Approximate values from a learned model (not first-principles results):

a-Al<sub>2</sub>O<sub>3</sub>–crystalline Ti<sub>3</sub>Tl interface by ML-DFT-r2SCAN (remark: a learned potential made the glass; this method failed a lab check) -> effective work function 3.78 eV
a-HfSiO<sub>4</sub>–crystalline WN interface by ML-DFT-r2SCAN (remark: a learned potential made the glass; this method failed a lab check) -> effective work function 4.51 eV
a-HfO<sub>2</sub>–YSi<sub>3</sub> interface by ML-DFT-r2SCAN (remark: a learned potential made the glass; this method failed a lab check) -> effective work function 3.53 eV
a-SiO<sub>2</sub>–Sr<sub>3</sub>Be interface by ML-DFT-r2SCAN (remark: a learned potential made the glass; this method failed a lab check) -> effective work function 2.89 eV
a-HfO<sub>2</sub>–Be<sub>3</sub>Mo interface by ML-DFT-r2SCAN (remark: a learned potential made the glass; this method failed a lab check) -> effective work function 3.66 eV
a-HfSiO<sub>4</sub>–crystalline Ru<sub>3</sub>Rh interface, with 2 O/nm² at the interface by ML-DFT-r2SCAN (remark: a learned potential made the glass; this method failed a lab check) -> effective work function 5.19 eV
a-SiO<sub>2</sub>–Ag<sub>3</sub>Sc interface by ML-DFT-r2SCAN (remark: a learned potential made the glass; this method failed a lab check) -> effective work function 3.71 eV
a-HfSiO<sub>4</sub>–Sr<sub>3</sub>Sn interface by ML-DFT-r2SCAN (remark: a learned potential made the glass; this method failed a lab check) -> effective work function 3.59 eV
a-Al<sub>2</sub>O<sub>3</sub>–Pb<sub>3</sub>Ta interface, with 7 O/nm² at the interface by ML-DFT-r2SCAN (remark: a learned potential made the glass; this method failed a lab check) -> effective work function 4.79 eV
a-Al<sub>2</sub>O<sub>3</sub>–crystalline V<sub>3</sub>TaN<sub>4</sub> interface by ML-DFT-r2SCAN (remark: a learned potential made the glass; this method failed a lab check) -> effective work function 3.53 eV
crystalline Pd3Zr on amorphous ZrO2 by ML-DFT-r2SCAN (remark: a learned potential made the glass; this method failed a lab check) -> effective work function 4.03 eV
largely disordered Zn3Al on amorphous Al2O3 with 4.5 O/nm² between them by ML-DFT-r2SCAN (remark: a learned potential made the glass; this method failed a lab check) -> effective work function 4.17 eV
a-Al<sub>2</sub>O<sub>3</sub>–largely disordered PtTi interface by ML-DFT-r2SCAN (remark: a learned potential made the glass; this method failed a lab check) -> effective work function 4.03 eV
a-ZrO<sub>2</sub>–FeNi interface by ML-DFT-r2SCAN (remark: a learned potential made the glass; this method failed a lab check) -> effective work function 4.34 eV
a-ZrO<sub>2</sub>–crystalline IrNi interface by ML-DFT-r2SCAN (remark: a learned potential made the glass; this method failed a lab check) -> effective work function 4.80 eV
a-HfSiO<sub>4</sub>–crystalline Ni<sub>3</sub>TaC<sub>4</sub> interface, with 7 O/nm² at the interface by ML-DFT-r2SCAN (remark: a learned potential made the glass; this method failed a lab check) -> effective work function 4.78 eV
a-HfSiO<sub>4</sub>–Ir<sub>3</sub>Ag interface, with 2 O/nm² at the interface by ML-DFT-r2SCAN (remark: a learned potential made the glass; this method failed a lab check) -> effective work function 5.15 eV
a-Al<sub>2</sub>O<sub>3</sub>–CoZn interface by ML-DFT-r2SCAN (remark: a learned potential made the glass; this method failed a lab check) -> effective work function 3.80 eV
a-Al<sub>2</sub>O<sub>3</sub>–crystalline InC interface, with 4.5 O/nm² at the interface by ML-DFT-r2SCAN (remark: a learned potential made the glass; this method failed a lab check) -> effective work function 4.52 eV
a-HfO<sub>2</sub>–AuV interface by ML-DFT-r2SCAN (remark: a learned potential made the glass; this method failed a lab check) -> effective work function 4.13 eV
a-ZrO<sub>2</sub>–SbZr interface, with 2 O/nm² at the interface by ML-DFT-r2SCAN (remark: a learned potential made the glass; this method failed a lab check) -> effective work function 3.74 eV
crystalline IrW on amorphous HfSiO4 with 7 O/nm² between them by ML-DFT-r2SCAN (remark: a learned potential made the glass; this method failed a lab check) -> effective work function 5.73 eV
a-Al<sub>2</sub>O<sub>3</sub>–crystalline Mo<sub>3</sub>HfN<sub>4</sub> interface by ML-DFT-r2SCAN (remark: a learned potential made the glass; this method failed a lab check) -> effective work function 3.45 eV
a-ZrO<sub>2</sub>–ZrW interface by ML-DFT-r2SCAN (remark: a learned potential made the glass; this method failed a lab check) -> effective work function 3.72 eV